R-3m KBiS2(10-14) on Fm-3m K2PdCl6(110) by ML-r2SCAN+rVV10 with HSE06 band edges → hole barrier from the film into the substrate 1.72 eV